Formula & Method & Remark & Work of separation [J/m²] \\
\hline
SnSe in bilayer form & ML-r2SCAN+rVV10 & this method failed a lab check & 0.494 \\